At the ML model of a dielectric-dependent hybrid + spin-orbit coupling level, the BaZrO3/Ba0.5Sr0.5Zr0.75Sn0.25O3 heterojunction on a (001) K0.5Ag0.5TaO3 substrate (remark: this method failed a lab check) shows a hole barrier from the first layer into the second of 0.18 eV.
At the ML-HSE06 + spin-orbit coupling level, In0.5625Al0.1875Ga0.25As/InAs on InP(001) (remark: this method failed a lab check) shows a hole barrier from the first layer into the second of -0.24 eV.